# Surrogate-model predictions for known or invented materials (not first-principles results)

[ML-r²SCAN] V₂ZrBaO₈ [C2/m]: characteristic Debye temperature Θ = 344 K
[ML-r2SCAN+U and HSE06] Ga₂V₄MnSb₂P₂O₂₄ [P-1]: strongest infrared line wavenumber = 841 cm^-1
[ML-r²SCAN] AgCuCoHf [F-43m]: volume magnetization μ0M = 0.000 T
[ML-r2SCAN+U and HSE06] ZrMnCa₂O₆ [P2₁/c]: optical polarizability = 16.0 Å³ per formula unit
[ML-r2SCAN+rVV10] Nb2TeSe4O2 [C2/m]: ε2 at 1 eV excluding the intraband (Drude) term = 7.8
[ML-r²SCAN] HgLi₂GeTe₄ [Pmn2₁], absolute temperature 300 K: 100 × κC/(κP + κC) = 7.7
[ML-r²SCAN] Bi₂Y₂Te [P4/nmm]: elastic anisotropy (universal index) = 0.77
[ML-r²SCAN] NbNi2AlB3 [Cmcm]: absolute DOS spin polarization at EF = 2.7 %